Please note that all values here are machine-learned estimates of the indicated method's results, not actual calculations or measurements. Some random noise has been added.

Note that the surrogate r2SCAN minimum segregation energy (interface minus semiconductor interior, at the most favourable site) for the HfNi2Si2/Si(001) interface with the Li_i defect (remark: an idealized interface) is -1.2 eV.
The surrogate r2SCAN value of the relaxed interfacial work of separation for a film of TiAl(101) on IrO2(100) (rutile structure) with N at 1.4 atoms per nm² at the interface (remark: not checked against measurements) is 5.38 J/m2.
Surrogate r2SCAN | the Rh(001)/Ti2N(111) (anti-rutile structure) interface with 4.7 O atoms per square nanometre (remark: not checked against measurements) | interfacial work of separation (both surfaces relaxed, impurity retained by the one that binds it more strongly) | about 2.0 J/m2
As for the 1NN complex of Nb at an interstitial site with O substituting for Ge in germanium, the association energy (energy released on pairing, with all species neutral) with surrogate HSE06 comes out at 2.51 eV.
Note on a vacancy whose nearest neighbours include one Sb and one B in germanium: full dissociation energy (cost of separating the cluster into a vacancy and individual dopants, all neutral) with surrogate HSE06 is 1.5 eV.
We report the surrogate HSE06 complex binding energy (sum of the two neutral formation energies minus that of the neutral pair) for the first-neighbour pair formed by the Sc_i defect and an extra Li atom between lattice sites in β-Si3N4 as 1.0 eV.
According to surrogate r2SCAN+rVV10, the work of separation (relaxed separated slabs minus the joined interface, per unit area, with the impurity on its preferred side) for sinoite-type Si2N2O(010) coated with In(101), with N impurities at 2.3e14 cm⁻² at the boundary (remark: this method failed its lab check) equals 2.2 J/m2.
[surrogate HSE06] The pair binding strength (energy by which the neutral pair lies below its separate neutral constituents) for a complex of an extra Li atom on the monolayer and the S monovacancy at nearest-neighbour separation in monolayer WS2 is 1.36 eV.
The binding energy for a pair of adjacent defects in Si (Fd-3m) comprising substitutional As on the Si site and substitutional Y on the Si site (remark: all defects neutral), according to surrogate HSE06, is about 2.0 eV.
Within the surrogate r2SCAN approximation, the relaxed film-substrate work of separation for the Nb(110)-on-rock salt-type LiF(110) interface carrying 9.0e14 atoms/cm² of Cr (remark: not checked against measurements) takes the value 0.8 J/m2.
The surrogate HSE06 binding energy (cost of moving the two defects far apart, all species neutral) for Re substituting for Al directly beside Au at an interstitial site in θ-Al2O3 is 0.0 eV.
In the case of the complex formed when the C_i defect joins the Mg4V complex in silicon (remark: all defects neutral), the stepwise interstitial binding energy from surrogate HSE06 is 1.9 eV.
The short answer is that the surrogate HSE06 neutral binding energy (referenced to the two isolated neutral defects, positive if pairing is favoured) for zinc-blende ZnS containing the Co interstitial and the Cl interstitial as nearest neighbours is about 3.30 eV.
Evaluating the pairing energy (isolated neutral defects minus neutral pair, positive if bound) for a defect pair in monolayer WS2 with Zn substituting for W next to substitutional Mg on the W site with surrogate HSE06 gives 0.9 eV.
The surrogate HSE06 prediction for the pair binding energy (energy of the isolated neutral defects minus that of the neutral pair) of a complex of one Ag atom in an interstitial position and a single Ti interstitial at nearest-neighbour separation in Ge is about 1.1 eV.
